Predictions of a model fitted to DFT for real and hypothetical materials.

ML-HSE06 hybrid DFT predicts that a (21-31) slab of Cd2P2Se6 [No. 148] (from the bulk band edges) has an E_vac − E_VBM of 6.2 eV.